README: all listed values are machine-learned estimates of what the stated method would give and should not be cited as calculations or measurements. Some random noise has been added.

When the nearest-neighbour pair of one Au atom in place of a host Ge atom and Zr at an interstitial site in germanium (remark: all defects neutral) is treated with ML-HSE06, the pair binding energy is 1.9 eV.
Checked the ML-HSE06 binding energy (separated minus paired, all defects neutral) for a single Na atom replacing Si next to the Bi_Si substitutional defect in Si and got 1.9 eV.
Based on ML-HSE06, the defect-pair binding energy for Zr at a site normally held by Ge next to an interstitial N atom in SiGe (F-43m) (remark: all defects neutral) is estimated at 2.51 eV.
The ML-HSE06 data give the pair binding energy (neutral charge states, negative if unbound) for the nearest-neighbour pair of the Sr-on-Si substitution and a single Ru interstitial in SiGe (F-43m) as about 2.4 eV.
The ML-HSE06 prediction for the attachment energy (one extra neutral interstitial joining a neutral cluster, positive if bound) of N at an interstitial site bound to the vacancy-centred Bi4V cluster in Si is 0.5 eV.
With the ML-HSE06 functional, the binding energy (energy released when two neutral defects form a neutral pair) for a single O interstitial and the S interstitial on neighbouring sites in SiGe, ordered as zinc blende (the real alloy is random) works out to about 1.0 eV.
For the nearest-neighbour configuration of Pt at a site normally held by Ge and the Ge monovacancy in SiGe (F-43m), the defect-pair binding energy (all species neutral, positive for attraction) at the ML-HSE06 level of theory is about 1.6 eV.
Next is one Ti atom in an interstitial position and W at a site normally held by Si in adjacent positions in the Si lattice, where ML-HSE06 puts the defect binding energy (pair and separate parts all uncharged, positive means bound) at 2.1 eV.
In this work, the total vacancy-dopant binding energy for the vacancy-centred C2SbV cluster in germanium (remark: all defects neutral) at the ML-HSE06 level is 1.8 eV.
Property: binding energy (separated minus paired, all defects neutral); system: the S interstitial paired with a single B interstitial at nearest-neighbour distance in SiGe; ML-HSE06 value: 2.0 eV.
The short answer is that the ML-HSE06 binding energy for a single Sc interstitial immediately neighbouring one B atom in place of a host Si atom in SiGe (F-43m) (remark: all defects neutral) is 1.35 eV.
Our ML-HSE06 estimate of the pair binding strength (energy by which the neutral pair lies below its separate neutral constituents) for a single Li atom replacing Ge and one Ga atom in place of a host Si atom side by side in SiGe, ordered as zinc blende (the real alloy is random) is about 1.16 eV.
The predicted full dissociation energy (cost of separating the cluster into a vacancy and individual dopants, all neutral) for a vacancy with three N and one Sb on neighbouring lattice sites in Si (Fd-3m), using ML-HSE06, is 9.9 eV.
The ML-HSE06 prediction for the neutral binding energy (referenced to the two isolated neutral defects, positive if pairing is favoured) of the nearest-neighbour pair of one Hf atom in an interstitial position and O on a host lattice site in germanium is 3.38 eV.
For vanadium at an interstitial site and one In atom in place of a host Si atom side by side in SiGe (F-43m) (remark: all defects neutral), ML-HSE06 gives the defect-defect binding energy as 1.2 eV.
Estimated defect-pair binding energy for a complex of Mg occupying one Ge site and a single S interstitial at nearest-neighbour separation in germanium (remark: all defects neutral) (ML-HSE06): 1.7 eV.
ML-HSE06 | an extra Ti atom between lattice sites held at a cluster of three N substituted next to a vacancy in germanium | neutral-interstitial binding energy | 4.09 eV
